Machine-learning estimates, not calculations

compound & space group & case & functional & remark & result \\
\hline
alpha-Al2O3 & - & (Zr_{Al} + Mn_{i}) complex & estimated hybrid DFT (HSE06) & - & pairing energy (> 0 is attractive) for Fermi energy at the conduction band edge 1.09 eV \\
HfO2 & Pca21 & Al on Hf's site next to interstitial Cr & ML-predicted hybrid DFT (HSE06) & - & pairing energy (> 0 is attractive) for neutral defects 3.82 eV \\
zinc-blende GaP & F-43m & diffusion of the C_{P}-V_{P} complex, q=0 & ML-DFT (r2SCAN) & - & migration barrier 2.65 eV \\
diamond cubic Si & - & (Se_{Si} + Na_{i}) complex & ML-hybrid DFT (HSE06) & - & pairing energy (> 0 is attractive) for Fermi energy at the valence band edge -0.75 eV \\
c-In2O3 & - & (Ga_{O} + Sn_{In}) complex & surrogate hybrid DFT (HSE06) & - & pairing energy (> 0 is attractive) for (Ga_{O}-Sn_{In})^0 formed from Ga_{O}^- + Sn_{In}^+ 0.84 eV \\
cubic Y2O3 & Ia-3 & (Ca_{Y} + Sn_{Y}) complex & ML-predicted hybrid DFT (HSE06) & - & pairing energy (> 0 is attractive) for neutral defects 4.26 eV \\
wurtzite GaN & P63mc & (Ta_{Ga} + V_{Ga}) complex & ML-estimated hybrid DFT (HSE06) & - & pairing energy (> 0 is attractive) for (Ta_{Ga}-V_{Ga})^0 formed from Ta_{Ga}^2+ + V_{Ga}^2- 2.71 eV \\
c-BN & - & (Cu_{i} + H_{i}) complex & surrogate hybrid DFT (HSE06) & - & pairing energy (> 0 is attractive) for neutral defects 3.07 eV \\
2H-WSe2 & - & (Si_{Se} + Ta_{W}) complex & ML-hybrid DFT (HSE06) & - & pairing energy (> 0 is attractive) for (Si_{Se}-Ta_{W})^2- formed from Si_{Se}^- + Ta_{W}^- -0.7 eV \\
wurtzite AlN & P63mc & Na on Al's site next to Ti on Al's site & estimated hybrid DFT (HSE06) & - & pairing energy (> 0 is attractive) for (Na_{Al}-Ti_{Al})^0 formed from Na_{Al}^- + Ti_{Al}^+ 0.92 eV \\
ceria (CeO2) & Fm-3m & La on Ce's site next to Se on O's site & ML-hybrid DFT (HSE06) & - & pairing energy (> 0 is attractive) for (La_{Ce}-Se_{O})^7+ formed from La_{Ce}^+ + Se_{O}^6+ 0.78 eV \\
sinoite (Si2N2O) & - & (Ga_{Si} + Te_{O}) complex & surrogate hybrid DFT (HSE06) & shallow levels aren't counted & acceptor level (0/-) below Ec 4.14 eV \\